Approximate values: calculated results with some random noise added.

Estimated segregation energy (from the interior of Si) for N in place of Ge or Si at the interface of Ge on Si(001) (1.69×10¹⁴ per cm²) (remark: another sort of site lies lower) (approximate r2SCAN): -0.05 eV.
The approximate r2SCAN result for the migration barrier (in all three dimensions) of Pd migration by the vacancy mechanism in Mo (Im-3m, bcc, on Mo's site, paired with a vacancy of Mo) is 1.22 eV.
As for the Cl$_\text{C}$-P$_\text{Si}$ complex in 4H-CSi (remark: Cl_C–P_Si(+4) may not be converged), the binding energy (positive if they attract) (Cl_C(+3) + P_Si(+1) → Cl_C–P_Si(+4)) with approximate HSE06 comes out at -1.78 eV.
In the case of the interface between Cu$_3$Au(111) and diamond-type C(111) (remark: this method failed its lab check), the work of separation from approximate r2SCAN+rVV10 is about 1.22 J/m².
The approximate r2SCAN (VASP, unrelaxed) segregation energy from the bulk for the in-film S-on-Si substitution with 3 Ti and 3 Si neighbours at the a-Ti$_{0.50}$Si$_{0.50}$-on-Si contact (site 2, wide sample 1) is -1.58 eV.
The approximate r2SCAN+rVV10 with HSE06 band edges number for the valence offset (film less substrate) of an orthorhombic BaPdS$_2$(110)/rhombohedral RbSmO$_2$(0001) stack (remark: 4f levels left out) is -0.30 eV.
The segregation energy from the bulk that approximate r2SCAN (VASP, unrelaxed, k points: 4) assigns to P for Si in plane 1 (site 3, with 4 Ti and 2 Si as neighbours) at a contact of amorphous Ti0.50(Si,Ge)0.50 on Si0.5Ge0.5, sample 6 is -1.66 eV.
Density functional theory with approximate r2SCAN+rVV10 with HSE06 band edges puts the hole barrier for hexagonal WC(10$\bar{1}$0)/cubic InSb(100) (remark: this method failed a lab check: a barrier's change between two metals on one substrate) at about 0.3 eV.
Density functional theory with approximate r2SCAN puts the segregation energy at the deepest site for Nb solute in hcp Co at 850 K at about -0.27 eV.
The approximate r2SCAN result for the transition level above valence band (0/-1) of the In$_\text{Sn}$-In$_\text{Sn}$ complex in romarchite (OSn) is 0.04 eV.
According to approximate HSE06 (Ansatz, on a learned potential's structure, mesh ang: 24), the segregation energy per defect for a Σ5 (210) CSL boundary in Ir with Cl-for-Ir substitution at the large-volume site equals -2.30 eV.
For the binding energy (positive if they attract) (C_O(0) + K_i(+1) → C_O–K_i(+1)) of C on O's site next to interstitial K in alpha-quartz SiO2 (P3221), approximate r2SCAN yields 0.5 eV.
Approximate HSE06 | the V$_\text{O}$-H$_\text{i}$ complex in bixbyite In$_2$O$_3$ (remark: the atom fills the vacancy) | binding energy (positive if they attract) (between neutral defects) | 0.27 eV
For the segregation energy (from the interior of Si0.75Ge0.25) of S substituting for Ge or Si at the Si/Si$_{0.75}$Ge$_{0.25}$(001) interface (0.83 x 10^14 cm^-2) (remark: the alloy is an ordered stand-in), approximate r2SCAN yields about 0.05 eV.
Note on F on O's site next to Si on Zn's site in wurtzite ZnO (P63mc): binding energy (positive if they attract) (between neutral defects) with approximate HSE06 is -1.59 eV.
The approximate HSE06 result for the transition level above valence band (0/-1) of the Sn$_\text{Ge}$-V$_\text{Ge}$ complex in zinc-blende GeSi (compositionally ordered alloy) (remark: Sn_Ge–v_Ge(0) can rearrange into a lower defect; Sn_Ge–v_Ge(-1) can rearrange into a lower defect) is 0.6 eV.
Evaluating the transition level above valence band (+1/0) for an Al$_\text{Zr}$ center in monoclinic O$_2$Zr (P2$_1$/c, monoclinic) (remark: the host may rearrange around Al_Zr(+1)) with approximate HSE06 gives 0.50 eV.
What does approximate HSE06 give for the transition level below conduction band (-2/-3) of N on O's site next to Ti on Hf's site in monoclinic HfO2 (P21/c)? about 0.03 eV.
